compound, symmetry, case, functional, remark, result
lutetium orthoaluminate, "P6_3/m, No. 176", (10-10) facet, ML-r²SCAN, -, surface energy 1.41 J/m2
body-centered cubic molybdenum, -, dilute Se solute, ML-r²SCAN, -, dissolution energy from the elemental solute 1.50 eV
BiTeSe, "P2_1/c, No. 14", -, ML-r2SCAN+rVV10, -, effective mass of electrons 0.220 m_e
interface between copper (111) and yttrium oxide (110) (bixbyite type), -, -, ML-r2SCAN+rVV10 with HSE06 band edges, -, electron injection barrier 2.49 eV
a-ZrTiN (atomic ratio Zr:Ti:N = 58:28:14), -, -, ML-r²SCAN, a learned potential made the glass, mass density (ρ) 5.94 g/cc
two-layer MnCl2, -, -, ML-r2SCAN+rVV10, this method failed a lab check, interfacial work of separation 0.188 J/m2
KLa2AuO5, "P4/mbm, No. 127", -, ML-r²SCAN, -, effective mass of a hole (m*_h) 2.41 m_e
Ag2CuV2O4Br6·2H2O, "P2_1/c, No. 14", "(21-1) facet, from the bulk band edges", ML-HSE06, -, ionization potential (IP) 7.22 eV
Pd3Sb2S2, "C2/m, No. 12", -, ML-r²SCAN, -, bare plasma frequency ω_pl 3.41 eV
PbCuF6, "P2_1, No. 4", -, ML-r²SCAN, -, effective mass of electrons 0.94 m_e
amorphous Si0.6Pr0.4O1.8 on 3C-SiC, -, -, ML-r2SCAN with hybrid band edges, a learned potential made the glass; this method failed a lab check; 4f levels left out, conduction-band offset ΔE_c (Si0.6Pr0.4O1.8 relative to 3C-SiC) 3.32 eV
W(110) on SiC(110) (zinc blende structure), -, -, ML-r2SCAN+rVV10 with HSE06 band edges, -, electron injection barrier 0.52 eV
tantalum nitride (100)/1L phosphorene, -, -, ML-r2SCAN+rVV10 with HSE06 band edges, this method failed a lab check, electron injection barrier 0.36 eV
La2ScP2, "P6_3/mmc, No. 194", (10-10) facet, ML-r²SCAN, -, surface energy 0.89 J/m2
BeGeO3, "P6_3cm, No. 185", "neutral v_O, under oxygen-rich conditions", ML-r²SCAN, -, ΔE_f 4.70 eV
amorphous Ge43As11Ta5Se41, -, -, ML-HSE06, a learned potential made the glass, estimated E_g excluding tail states 1.73 eV
Nb19Cu7As7Se4S14, Cmm2, -, ML-r²SCAN, -, estimated E_g 0.00 eV
amorphous H44Mo21Zr26O9 at 2.329 g/cm³, -, -, ML-r2SCAN+rVV10, a learned potential made the glass, energy of formation from the elements -0.61 eV atom⁻¹
InAlS3, "Cc, No. 9", v_In, ML-HSE06, further charges may be stable, transition level ε(-/0) measured from the VBM 1.13 eV
RbLa5O5Te3, "P4/nmm, No. 129", (001) facet, ML-r²SCAN, -, ionization potential (IP) 2.38 eV
fcc copper (111)/cubic germanium (100) interface, -, -, ML-r2SCAN+rVV10, this method failed a lab check, separation work 2.22 J/m2
vacancy-ordered double perovskite Rb2TiI6, -, "(110) facet, from the bulk band edges", ML-HSE06, -, ionization potential (IP) 6.37 eV
ScV4Mn5, "Pbam, No. 55", -, ML-PBEsol, -, intrinsic resistivity at 300 K 30.5 μΩ·cm
Sr0.5Pb0.5Hf0.25Sn0.75O3/SrSn0.5Ti0.5O3 heterostructure on a (001) LaIn0.25Y0.75O3 substrate, -, -, an ML model of a dielectric-dependent hybrid + SOC, this method failed a lab check, valence-band edge of Sr0.5Pb0.5Hf0.25Sn0.75O3 above that of SrSn0.5Ti0.5O3 0.53 eV